Machine-learning estimates, not calculations

Compound; Case; Theory; Pair binding energy (Cd_C(+1) + Mg_C(+1) → Cd_C–Mg_C(+2)) [eV]
diamond; one Mg atom in place of a host C atom adjacent to substitutional Cd on the C site; surrogate HSE06; 6.27